These calculated values have been blurred a little, so none is exact.

Estimated segregation energy per point defect for Cu Σ5(210) GB (form II) + S_i (site 2) (approximate DFT-r2SCAN): -0.9 eV.
For GaSb/InAs0.875Sb0.125 on GaSb(001), the valence band offset (first layer relative to the second layer) expected from approximate HSE06 + spin-orbit coupling is about 0.47 eV.
Based on approximate DFT-r2SCAN, the work of separation W_sep without relaxation for Al3Zr on amorphous ZrO2 (remark: a learned potential made the glass) is estimated at 2.04 J m⁻².
Going by approximate DFT-HSE06, the binding energy of the complex (neutral defects, positive if bound) for Sn on Ga's site next to Zn on Ga's site in InGaZnO4 (P2/m, an ordered alloy) should be about 3.14 eV.
For a system consisting of the GaSb0.3125As0.6875/Al0.0625Ga0.9375As0.1875Sb0.8125 heterojunction, strained to InP (001), the approximate HSE06 + spin-orbit coupling valence band offset (first layer relative to the second layer) is about -0.4 eV.
As for P for Si in plane 1 (site 5, with 1 Ti and 4 Si as neighbours) at a contact of amorphous Ti0.50Si0.50 on Si, wide sample 6, the segregation energy with respect to a bulk site with approximate r²SCAN (VASP, relaxed) comes out at -0.2 eV.
For interstitial Cu at the In0.25Ga0.75As/GaAs(001) interface (1.56×10¹⁴/cm²), we find the approximate DFT-r2SCAN interface segregation energy with respect to a bulk-like site in In0.25Ga0.75As to be about 0.12 eV.
The approximate DFT-r2SCAN value of the binding energy of the complex (Y_Hf^{-1} + Li_i^{+1} → (Y_Hf-Li_i)^{0}, positive if bound) for the Y-Li pair (Y_Hf–Li_i) in monoclinic hafnium oxide (P21/c) is about 0.67 eV.
At the approximate DFT-HSE06 level, the metastable (−2/−3) CTL below the CBM for F on O's site next to a vacancy of O in HfZrO4 (Pc, an ordered alloy) is 0.46 eV.
Entry for Ca on Y's site next to N on O's site in cubic Y2O3 (Ia-3): approximate DFT-HSE06 binding energy of the complex (neutral defects, positive if bound) = 1.2 eV.
If approximate DFT-HSE06 is used for In migration by the interstitial mechanism in BAs (F-43m, zinc-blende, charge +1) (remark: In r2SCAN another form that isn't compact lies up to 0.4 eV below the one that the barrier counts from), the resulting migration barrier at least along [1 0 0] is about 2.4 eV.
Within the approximate DFT-HSE06 approximation, the metastable (0/−1) CTL below the CBM for the Ge-Ti pair (Ge_Al–Ti_Al) in α-alumina (R-3c) takes the value 3.1 eV.
Modelling an Y3Si5/Si(100) Schottky junction, with segregated Hf (remark: this method failed its lab check) with approximate r²SCAN with HSE06 band edges, one finds that the p-type Schottky barrier is 0.5 eV.
The approximate HSE06 + spin-orbit coupling valence band offset (first layer relative to the second layer) for Cd0.5Mg0.5Se0.375Te0.625/MgS0.4375Te0.5625 on CdSe0.6875Te0.3125(001) is 0.31 eV.
